These calculated values have been blurred a little, so none is exact

crystal  space group  case  functional  remark  result
monoclinic Ga2O3  -  Ge–H defect pair (Ge_Ga–H_i)  approximate HSE06  -  transition level above valence band (+2/0) 3.78 eV
cuprite Cu2O  Pn-3m  Ge diffusing interstitially, doubly positive  approximate r²SCAN  -  migration barrier (in all three dimensions) 0.57 eV
MgO  Fm-3m  Al on Mg's site next to F on O's site  approximate HSE06  -  binding energy (positive if they attract) (Al_Mg(+1) + F_O(+1) → Al_Mg–F_O(+2)) -0.68 eV
cubic diamond (C)  -  Al–Si defect pair (Al_C–Si_C)  approximate HSE06  -  binding energy (positive if they attract) (Al_C(+1) + Si_C(0) → Al_C–Si_C(+1)) 1.22 eV
wurtzite AlN  P63mc  Mg on Al's site next to Zr on Al's site  approximate HSE06  -  binding energy (positive if they attract) (Mg_Al(-1) + Zr_Al(+1) → Mg_Al–Zr_Al(0)) 0.94 eV
InP  F-43m  vanadium migration by the interstitial mechanism, zinc-blende, charge +3, unpaired electrons: 2  approximate r²SCAN  The program warned of excitonic_instability at the lowest form or on the highest hop, so an electronic state may not be the lowest  migration barrier (in all three dimensions) 1.43 eV
zincblende GaAs  F-43m  As–N defect pair (As_Ga–N_As)  approximate HSE06  -  binding energy (positive if they attract) (As_Ga(0) + N_As(0) → As_Ga–N_As(0)) 1.48 eV
monoclinic ZrO2  P21/c  Cl on O's site next to Mg on Zr's site  approximate HSE06  -  binding energy (positive if they attract) (between neutral defects) 4.34 eV
diamond cubic Si  -  Sn–Co defect pair (Sn_Si–Co_i)  approximate HSE06  -  binding energy (positive if they attract) (between neutral defects) 0.25 eV
theta-Al2O3  C2/m  vacancy of Al next to interstitial H  approximate HSE06  -  binding energy (positive if they attract) (between neutral defects) 5.8 eV
α-quartz SiO2  -  B–Cu defect pair (B_Si–Cu_i)  approximate HSE06  the host may rearrange around B_Si–Cu_i(-2)  transition level above valence band (0/-2) 7.1 eV
ZrHfO4  Pc  Al–N defect pair (Al_Hf–N_O), ordered mixed crystal  approximate HSE06  -  binding energy (positive if they attract) (between neutral defects) 2 eV
monoclinic HfO2  P21/c  N on O's site next to Nb on Hf's site  approximate HSE06  -  transition level above valence band (+3/0) 1.43 eV
bixbyite Sc2O3  Ia-3  In diffusing interstitially, singly positive  approximate r²SCAN  -  migration barrier (in all three dimensions) 1.34 eV
wurtzite GaN  -  Li–H defect pair (Li_Ga–H_i)  approximate HSE06  -  binding energy (positive if they attract) (Li_Ga(-2) + H_i(+1) → Li_Ga–H_i(-1)) 2.96 eV
rhombohedral AlLaO3  R-3c  Hf–vacancy defect pair (Hf_Al–v_O)  approximate HSE06  -  transition level below conduction band (+3/+2) 2.57 eV
beta-Si3N4  -  Al–Al defect pair (Al_Si–Al_Si)  approximate HSE06  -  binding energy (positive if they attract) (Al_Si(-1) + Al_Si(-1) → Al_Si–Al_Si(-2)) -1.04 eV
ZnGaInO4  P2/m  Hf–vacancy defect pair (Hf_In–v_Ga), ordered mixed crystal  approximate HSE06  Hf_In–v_Ga can rearrange into a lower defect  transition level above valence band (-1/-2) 1.19 eV
bixbyite In2O3  -  Mo–Zn defect pair (Mo_In–Zn_In)  approximate HSE06  -  binding energy (positive if they attract) (Mo_In(+2) + Zn_In(-1) → Mo_In–Zn_In(+1)) 1.06 eV
4H-SiC  -  complex of a vanadium-for-Si substitution and interstitial F  approximate HSE06  -  binding energy (positive if they attract) (vanadium_Si(0) + F_i(+1) → vanadium_Si–F_i(+1)) 1.16 eV
wurtzite ZnO  P6_3mc  Al diffusing interstitially, triply positive  approximate r²SCAN  In r2SCAN a form with the displaced host atom further from the guest, or the host further rearranged, lies up to 0.3 eV below the lowest compact form  migration barrier (within the (0 0 1) plane) 1.77 eV
bixbyite Y2O3  Ia-3  Li diffusing interstitially, singly positive  approximate r²SCAN  -  migration barrier (in all three dimensions) 1.1 eV
zincblende GaP  -  O–Zn defect pair (O_P–Zn_Ga)  approximate HSE06  -  binding energy (positive if they attract) (between neutral defects) 2.67 eV
hexagonal BN  -  Si–H defect pair (Si_B–H_i)  approximate HSE06  -  binding energy (positive if they attract) (between neutral defects) 3.73 eV
rutile (TiO2)  -  Ga–Ga defect pair (Ga_Ti–Ga_Ti)  approximate HSE06  sensitive to the host's soft mode; Ga_Ti–Ga_Ti can rearrange into a lower defect  binding energy (positive if they attract) (Ga_Ti(0) + Ga_Ti(0) → Ga_Ti–Ga_Ti(0)) 0.58 eV
fcc Cu  Fm-3m  diffusion of the Ru_Cu-v_Cu complex  approximate r²SCAN  -  migration barrier (in all three dimensions) 1.58 eV
zircon-type ZrSiO4  I4_1/amd  Fe diffusing interstitially, triply positive, unpaired electrons: 5  approximate r²SCAN  -  migration barrier (along [0 0 1]) 0.6 eV
tungstenite (WS2)  P6_3/mmc  C–Ta defect pair (C_S–Ta_W)  approximate HSE06  -  transition level below conduction band (-1/-2) 0.39 eV
zircon-type HfSiO4  -  F–vacancy defect pair (F_O–v_Hf)  approximate HSE06  v_Hf(-4) may not be converged  binding energy (positive if they attract) (Fermi level at mid-gap) 2.3 eV
2H-WSe2  -  N–Nb defect pair (N_Se–Nb_W)  approximate HSE06  -  transition level below conduction band (-1/-2) 0.65 eV
fcc Al  Fm-3m  diffusion of the Mg_Al-v_Al complex  approximate r²SCAN  -  migration barrier (in all three dimensions) 0.88 eV
2H-MoS2  P63/mmc  vacancy of S next to interstitial H  approximate HSE06  -  binding energy (positive if they attract) (between neutral defects) 2.27 eV